Estimated by a model fitted to DFT

formula  case  functional  remark  -1/-2 level below the conduction band minimum [eV]
monoclinic ZrO2  complex of Cu in place of one Zr atom and Lu in place of one Zr atom  surrogate HSE06  shallow levels aren't counted  3.79